Surrogate-model predictions for real and hypothetical materials (not simulated directly)

## Ba12Li4Rh3O21 in C2/m
ML-DFT (r2SCAN) results
estimated band-gap energy: 0.0 eV

## trigonal SnIr2 in P-3m1, trigonal
ML-DFT (LDA) results
estimated band-gap energy: 0.0 eV